Properties predicted by machine learning (not simulated directly):

We ran ML-r²SCAN+rVV10 on amorphous Si0.57Y0.36Al0.07OxNy (N/(N+O) = 0.44) (remark: a learned potential made the glass) and found that its E_form is -2.5 eV per atom.

When amorphous B7Co17Cu60Si16 is calculated with ML-r2SCAN (remark: a learned potential made the glass), the E_form is 0.0 eV per atom.

When amorphous B10Sb15Se7Te68 is calculated with ML-r²SCAN+rVV10 (remark: a learned potential made the glass), the E_form is 0.0 eV per atom.

When amorphous Si0.6In0.4OxNy (N/(N+O) = 0.25) is calculated with ML-r²SCAN+rVV10 (remark: a learned potential made the glass), the E_form is -2.1 eV per atom.

When amorphous Ge8Sb10Si6Te76 is calculated with ML-r²SCAN+rVV10 (remark: a learned potential made the glass), the E_form is 0.1 eV per atom.

When amorphous Y2O3-doped TiO2 (15.6 mol% Y2O3) is calculated with ML-r²SCAN+rVV10 (remark: a learned potential made the glass), the E_form is -3.5 eV per atom.

We ran ML-r²SCAN+rVV10 on amorphous Mg0.25Te0.75 (remark: a learned potential made the glass) and found that its E_form is -0.3 eV per atom.

We ran ML-r²SCAN+rVV10 on amorphous SnO2-HfO2-Ta2O5 (37.2 mol% HfO2 and 6.4 mol% Ta2O5, balance SnO2) (remark: a learned potential made the glass) and found that its E_form is -2.6 eV per atom.

When amorphous H21Hf12N15W52 (density 2.240 g/cm³) is calculated with ML-r²SCAN+rVV10 (remark: a learned potential made the glass), the E_form is 0.0 eV per atom.

When amorphous B19Co47Fe28P6 is calculated with ML-r2SCAN (remark: a learned potential made the glass), the E_form is 0.0 eV per atom.

We ran ML-r²SCAN+rVV10 on amorphous Co77Y18Sc5 oxide (remark: a learned potential made the glass) and found that its E_form is -2.2 eV per atom.

When amorphous Al0.75Si0.22Hf0.03OxNy (N/(N+O) = 0.6) is calculated with ML-r²SCAN+rVV10 (remark: a learned potential made the glass), the E_form is -2.0 eV per atom.

We ran ML-r²SCAN+rVV10 on amorphous As12Se62Si26 (remark: a learned potential made the glass) and found that its E_form is -0.3 eV per atom.

We ran ML-r2SCAN on amorphous W62Zr38 (remark: a learned potential made the glass) and found that its E_form is 0.3 eV per atom.

We ran ML-r²SCAN+rVV10 on amorphous H32O68 (density 2.481 g/cm³) (remark: a learned potential made the glass) and found that its E_form is -0.7 eV per atom.

When amorphous La2O3-Y2O3-BaO (18.2 mol% BaO and 14.5 mol% Y2O3, balance La2O3) is calculated with ML-r²SCAN+rVV10 (remark: a learned potential made the glass), the E_form is -3.6 eV per atom.

We ran ML-r²SCAN+rVV10 on amorphous In0.9Ge0.1 (remark: a learned potential made the glass) and found that its E_form is 0.0 eV per atom.

When amorphous Si82Ni18 oxynitride with 17% N is calculated with ML-r²SCAN+rVV10 (remark: a learned potential made the glass), the E_form is -2.4 eV per atom.

When amorphous TiO2-HfO2-Nb2O5-ZrO2 (32.3 mol% HfO2, 15.1 mol% ZrO2 and 7.5 mol% Nb2O5, balance TiO2) is calculated with ML-r²SCAN+rVV10 (remark: a learned potential made the glass), the E_form is -3.4 eV per atom.

We ran ML-r2SCAN on amorphous B5Co74P21 (remark: a learned potential made the glass) and found that its E_form is -0.1 eV per atom.

We ran ML-r²SCAN+rVV10 on amorphous Si50Te25Mo16B9 oxynitride with 24% N (remark: a learned potential made the glass) and found that its E_form is -2.0 eV per atom.

We ran ML-r²SCAN+rVV10 on amorphous As26S33Sb23Se18 (remark: a learned potential made the glass) and found that its E_form is -0.1 eV per atom.

When amorphous H55Ni17Sc28 (density 2.087 g/cm³) is calculated with ML-r²SCAN+rVV10 (remark: a learned potential made the glass), the E_form is -0.5 eV per atom.

When amorphous Al2O3-ZrO2-TiO2 (36.9 mol% ZrO2 and 9.2 mol% TiO2, balance Al2O3) is calculated with ML-r²SCAN+rVV10 (remark: a learned potential made the glass), the E_form is -3.3 eV per atom.

We ran ML-r²SCAN+rVV10 on amorphous C47H28Pt13Ti12 (density 2.598 g/cm³) (remark: a learned potential made the glass) and found that its E_form is 0.1 eV per atom.

We ran ML-r²SCAN+rVV10 on amorphous Ag5Ga23Te72 (remark: a learned potential made the glass) and found that its E_form is -0.1 eV per atom.

We ran ML-r²SCAN+rVV10 on amorphous Se3Si46Te51 (remark: a learned potential made the glass) and found that its E_form is 0.0 eV per atom.

When amorphous As46In15Te39 is calculated with ML-r²SCAN+rVV10 (remark: a learned potential made the glass), the E_form is 0.0 eV per atom.

We ran ML-r²SCAN+rVV10 on amorphous B2O3-Ta2O5-SiO2 (33.3 mol% SiO2 and 26.7 mol% Ta2O5, balance B2O3) (remark: a learned potential made the glass) and found that its E_form is -2.8 eV per atom.

When amorphous Ge21S21Se58 is calculated with ML-r²SCAN+rVV10 (remark: a learned potential made the glass), the E_form is -0.1 eV per atom.

We ran ML-r²SCAN+rVV10 on amorphous Hf0.83Pb0.17O1.83 (remark: a learned potential made the glass) and found that its E_form is -3.4 eV per atom.

When amorphous H44Si21N16O19 at 2.102 g/cm³ is calculated with ML-r²SCAN+rVV10 (remark: a learned potential made the glass), the E_form is -1.1 eV per atom.